Surrogate-model predictions

FeNi (100)/CuCrO$_2$ (1$\bar{1}$02) was studied in surrogate r2SCAN+rVV10 (remark: this method failed a lab check: work of separation), where its W$_{sep}$ equals 1.58 J/m².
Within surrogate r2SCAN+rVV10, P-6m2 WC(11-20) on P-3m1 Sm2O2S(01-11) (remark: this method failed a lab check: work of separation) is found to have a W$_{sep}$ of 1.73 J/m².
BaPd (010)/Ba$_2$PCl (10$\bar{1}$4) was studied in surrogate r2SCAN+rVV10 (remark: this method failed a lab check: work of separation), where its W$_{sep}$ equals 0.75 J/m².
P6222 NbSi2(0001) on P6/mmm ThNi2(0001) was studied in surrogate r2SCAN+rVV10, where its W$_{sep}$ equals 4.59 J/m².
LaBr$_3$ (10$\bar{1}$0)/La$_2$O$_2$Te (103) was studied in surrogate r2SCAN+rVV10, where its W$_{sep}$ equals 0.38 J/m².
P6/mmm FeSn(20-21) on Fm-3m Xe(110) was studied in surrogate r2SCAN+rVV10 (remark: this method failed a lab check: work of separation), where its W$_{sep}$ equals 0.2 J/m².
Cs$_2$PbCl$_6$ (111)/MgI$_2$ (0001) was studied in surrogate r2SCAN+rVV10, where its W$_{sep}$ equals 0.19 J/m².
Within surrogate r2SCAN+rVV10, W (110)/Li$_3$PO$_4$ (010) (remark: this method failed a lab check: a work of adhesion's change between two substrates) is found to have a W$_{sep}$ of 0.69 J/m².
Within surrogate r2SCAN+rVV10, Pm-3m TiRe(100) on Pm-3m Ni3Ge(100) is found to have a W$_{sep}$ of 5.43 J/m².
Ba$_2$BiSbO$_6$ (0001)/4H SiC (0001)A was studied in surrogate r2SCAN+rVV10, where its W$_{sep}$ equals 2.41 J/m².
CuGaTe$_2$ (110)/BaSiO$_3$ (001) was studied in surrogate r2SCAN+rVV10, where its W$_{sep}$ equals 0.43 J/m².
Within surrogate r2SCAN+rVV10, Al (100)/BaPdS$_2$ (110) (remark: this method failed a lab check: work of separation) is found to have a W$_{sep}$ of 0.65 J/m².
Within surrogate r2SCAN+rVV10, cubic GeTe (100)/Pb$_2$ZrTiO$_6$ (110) [perovskite (100)] is found to have a W$_{sep}$ of 0.66 J/m².
Ta$_2$AlC (0001)/Si (100) was studied in surrogate r2SCAN+rVV10 (remark: this method failed a lab check: work of separation), where its W$_{sep}$ equals 3.97 J/m².
P4/mmm BaNb4O6(100) on Pm-3m NbO(100) was studied in surrogate r2SCAN+rVV10, where its W$_{sep}$ equals 5.09 J/m².
Fd-3m YPt2(110) on Pm-3m TiRu(100) was studied in surrogate r2SCAN+rVV10, where its W$_{sep}$ equals 4.29 J/m².
P31c Si3N4(10-10) on P21/c LaTaO4(001) was studied in surrogate r2SCAN+rVV10, where its W$_{sep}$ equals 2.9 J/m².
Within surrogate r2SCAN+rVV10, Pt$_3$Si (110)/Nb$_6$C$_5$ (11$\bar{1}$) is found to have a W$_{sep}$ of 3.67 J/m².
Cs (110)/ZrRu (110) was studied in surrogate r2SCAN+rVV10, where its W$_{sep}$ equals 0.85 J/m².
Within surrogate r2SCAN+rVV10, Ibam Ti6Ge5(110) on Im-3m Nb(100) is found to have a W$_{sep}$ of 4.15 J/m².
Within surrogate r2SCAN+rVV10, Mo$_3$Ga (110)/ScPd$_3$ (111) is found to have a W$_{sep}$ of 3.65 J/m².
Within surrogate r2SCAN+rVV10, Pt (111)/Ca$_3$BN$_3$ (110) (remark: this method failed a lab check: work of separation) is found to have a W$_{sep}$ of 2.02 J/m².
Zn (10$\bar{1}$0)/ThNi$_2$ (10$\bar{1}$1) was studied in surrogate r2SCAN+rVV10, where its W$_{sep}$ equals 2.35 J/m².
Within surrogate r2SCAN+rVV10, ZrMo$_2$ (111)/ScPt$_3$ (111) is found to have a W$_{sep}$ of 4.94 J/m².